Ba11Cu7Sb2O23 (Fmm2) by ML-DFT (r2SCAN) -> IR intensity of the most intense mode 2740 km/mol
Rb2ZrBr6 (Fm-3m) by ML-r2SCAN+rVV10 and r2SCAN -> IR intensity of the most intense mode 905 km/mol
Sr6V2Se11 (P1) by ML-DFT (r2SCAN) -> IR intensity of the most intense mode 499 km/mol
K2Rb2TeMoRhO9 (P1) by ML-DFT (r2SCAN) -> IR intensity of the most intense mode 1851 km/mol
CsYS2 (I4/mcm) by ML-r2SCAN+rVV10 and r2SCAN -> IR intensity of the most intense mode 791 km/mol
LaNF2 (C2/m) by ML-r2SCAN+U+rVV10 and HSE06 -> IR intensity of the most intense mode 351 km/mol
SrMg5Te4 (P-3m1) by ML-r2SCAN+rVV10 and r2SCAN -> IR intensity of the most intense mode 1067 km/mol
Sr2TcFe2O7 (P-421m) by ML-r2SCAN+U and HSE06 -> IR intensity of the most intense mode 2612 km/mol
HfSnO4 (I41/a) by ML-DFT (r2SCAN) -> IR intensity of the most intense mode 2008 km/mol
β-Tm2Si2O7 by ML-DFT (r2SCAN) -> IR intensity of the most intense mode 2217 km/mol
K2Ni(CN)4 (P21/c) by ML-DFT (r2SCAN) -> IR intensity of the most intense mode 306 km/mol
Cu2Ru3O8 (C2/m) by ML-PBEsol+U -> IR intensity of the most intense mode 2354 km/mol
CsRbTi2Cl6 (P21) by ML-r2SCAN+U+rVV10 and HSE06 -> IR intensity of the most intense mode 256 km/mol
Bi3CrO6 (R-3) by ML-r2SCAN+U and HSE06 -> IR intensity of the most intense mode 2172 km/mol
Ca10As2P3Cl11 (C2/c) by ML-DFT (r2SCAN) -> IR intensity of the most intense mode 1075 km/mol
Ca2TiF8 (C2/m) by ML-r2SCAN and HSE06 -> IR intensity of the most intense mode 983 km/mol
RbDyO2 (R-3m) by ML-DFT (r2SCAN) -> IR intensity of the most intense mode 1982 km/mol
Na6Li4Zn5Se4O6 (P3121) by ML-DFT (r2SCAN) -> IR intensity of the most intense mode 1779 km/mol
Cs2Zr2InSbAu4 (I-42d) by ML-DFT (r2SCAN) -> IR intensity of the most intense mode 313 km/mol
InV(P2O7)2 (P1) by ML-r2SCAN+U and HSE06 -> IR intensity of the most intense mode 3827 km/mol
CrInNbN6 (P42nm) by ML-DFT (r2SCAN) -> IR intensity of the most intense mode 4569 km/mol
BaSrN2O7 (Immm) by ML-DFT (r2SCAN) -> IR intensity of the most intense mode 2093 km/mol
KSmHP3S10 (P-1) by ML-DFT (r2SCAN) -> IR intensity of the most intense mode 1134 km/mol
(O2)InF6 (P-1) by ML-r2SCAN+rVV10 and HSE06 -> IR intensity of the most intense mode 500 km/mol